Predictions of a model fitted to DFT for possibly hypothetical materials (not simulated directly)

compound	method	remark	barrier height Φ_Bn [eV]
GaN(101̄0) with a TiIr₃ overlayer	ML-r2SCAN with HSE06 band edges	this method failed a lab check	1.13